Machine-learning estimates, not calculations

formula, space group, case, method, remark, result
4H-SiC, P63mc, As on C's site next to P on Si's site, surrogate HSE06, shallow levels aren't counted, (0/2+) CTL above the VBM 2.55 eV
monoclinic HfO2, P21/c, Lu on Hf's site next to P on O's site, ML-estimated HSE06, shallow levels aren't counted, (4+/6+) CTL above the VBM 1.36 eV